Machine-learning estimates for real and hypothetical materials.

| compound | symmetry | case | functional | remark | result |
|---|---|---|---|---|---|
| Ba2AgGaSe2F2 | P-4m2 | - | ML-HSE06 | - | high-frequency relative permittivity 5.46 |
| Ti4BeN2 | Cmcm | neutral N vacancy, N-rich | ML-r2SCAN | - | ΔE_f 4.72 eV |
| scandium | R-3m | In at infinite dilution | ML-r2SCAN+rVV10 | - | enthalpy of solution from the pure element -1.22 eV |
| C4H12O14P2Zn | P-1 | - | ML-r2SCAN+rVV10 | - | heat of formation -1.26 eV/atom |
| a-Si25.8Y4.5Al4.5O65.2 | - | - | ML-r2SCAN | a learned potential made the glass | static relative permittivity ε_r 5.60 |
| In3GaSb4 | P-43m | - | ML-r2SCAN+rVV10 | without LO-TO splitting | highest optical phonon frequency at Γ 197 cm⁻¹ |
| Na7Ca3Ga2OsO14 | R-3 | evaluated at temperature T = 300 K | ML-r2SCAN+U | - | lattice thermal conductivity κ_pure of isotopically pure material 2.88 W m-1 K-1 |
| ordered K0.5Rb1.5LaSbO8 | I4_1/a | Sb_{i} defect | ML-r2SCAN with HSE06 band edges | further charges may be stable | (+/0) thermodynamic transition level above the valence band edge 2.85 eV |